AgTaO$_{3}$/PbSn$_{0.25}$Ti$_{0.75}$O$_{3}$ interface (substrate: SrTiO$_{3}$(001)) | an ML model of a dielectric-dependent hybrid with spin–orbit coupling (remark: this method failed a lab check) | electron barrier from the first layer into the second -0.4 eV
Ba$_{0.5}$Pb$_{0.5}$Hf$_{0.5}$Ti$_{0.5}$O$_{3}$/YSc$_{0.5}$Lu$_{0.5}$O$_{3}$ interface (substrate: SrSnO$_{3}$(001)) | an ML model of a dielectric-dependent hybrid with spin–orbit coupling (remark: this method failed a lab check) | electron barrier from the first layer into the second 2.8 eV
PbHf$_{0.5}$Ge$_{0.5}$O$_{3}$/PbHf$_{0.75}$Ti$_{0.25}$O$_{3}$ interface (substrate: KNbO$_{3}$(001)) | an ML model of a dielectric-dependent hybrid with spin–orbit coupling (remark: this method failed a lab check) | electron barrier from the first layer into the second 0.1 eV
BaHf$_{0.75}$Ti$_{0.25}$O$_{3}$/BaSnO$_{3}$ interface (substrate: Ba$_{0.5}$Pb$_{0.5}$TiO$_{3}$(001)) | an ML model of a dielectric-dependent hybrid with spin–orbit coupling (remark: this method failed a lab check) | electron barrier from the first layer into the second -1.3 eV
β-Al$_{0.5}$Ga$_{1.5}$O$_{3}$/β-Al$_{1.25}$Ga$_{0.75}$O$_{3}$ interface (substrate: β-Ga$_{2}$O$_{3}$(010)) | an ML model of a dielectric-dependent hybrid with spin–orbit coupling (remark: this method failed a lab check) | electron barrier from the first layer into the second 0.8 eV
SrSnO$_{3}$/SrZr$_{0.5}$Sn$_{0.5}$O$_{3}$ interface (substrate: Ba$_{0.5}$Pb$_{0.5}$Sn$_{0.5}$Ti$_{0.5}$O$_{3}$(001)) | an ML model of a dielectric-dependent hybrid with spin–orbit coupling (remark: this method failed a lab check) | electron barrier from the first layer into the second 2.5 eV
KSbO$_{3}$/SrSnO$_{3}$ interface (substrate: YScO$_{3}$(001)) | an ML model of a dielectric-dependent hybrid with spin–orbit coupling (remark: this method failed a lab check) | electron barrier from the first layer into the second 2.9 eV
PbHf0.75Sn0.25O3/LaAl0.25Sc0.75O3 on SrTiO3(001) | an ML model of a dielectric-dependent hybrid with spin–orbit coupling (remark: this method failed a lab check) | electron barrier from the first layer into the second 2.5 eV